Surrogate-model predictions

ML-estimated r2SCAN+rVV10 run on Pm3̄m ZrRu (110) on Pm3̄m Ca₃PN (100) (remark: this method failed a lab check: work of separation) finished: work of separation = 2.13 J/m²